Estimates, from a fitted model

For each compound: ML-estimated volume per atom [Å^3]; ML-estimated bulk modulus B [gigapascals]; ML-estimated Debye temperature [K]
Bi5Ag4EuS11 is 23 52 190
Co2LiKCs4F12 [R-3m] is 17.2 34 230
BeAl1.6Fe0.4O4 is 8.7 220 900
MgGe4Os3 is 15.7 180 310
Sn3FeN8S7Sb5 is 20 40 250
CeSi2Zn is 19.5 90 360
Cu2Hf4O is 16.1 160 250
Li4SO5 is 10.1 55 560
Y3AgGeSe7 is 24 60 240
TbAuF6 [Cmme] is 14.8 35 210
Be2GeSe4 is 21 54 310
CSe4I2 is 30 13 130
CaNa4Se2O2F10 is 14.5 29 290
F8FeH2Na2 is 11.8 31 320
W2Fe2H6SO13 is 10.9 46 330
AgH4Si3BrO4 [P-1] is 15.2 19 250